Estimates, from a fitted model

Columns: ML-estimated bandgap [eV]; ML-estimated thermal conductivity [W m⁻¹ K⁻¹]; ML-estimated dielectric constant; ML-estimated volume per atom [Å³/atom]
NiGa2Se4 | 1.17 3.68 11.4 22.4
Ni$_{0.4}$Mg$_{0.6}$O [#225] | 3.94 14.5 9.8 9.26
SrMo$_{0.06}$Ta$_{0.94}$O$_2$N [#140] | 2.03 4.00 79 13.04
HoIn$_3$S$_6$ | 1.19 1.20 20.8 22.0
Gd3Mg0.425Zn0.075SiS7 | 2.85 1.12 15.9 21.3
RuRb$_2$Br$_4$Cl$_2$ | 1.52 0.60 7.4 30.6
Sn$_2$Cu$_4$Ga$_2$Zn$_2$S$_{11}$ | 1.70 2.41 10.6 20.0
Ag$_2$In$_2$GeO$_6$ | 2.49 2.91 11.5 13.66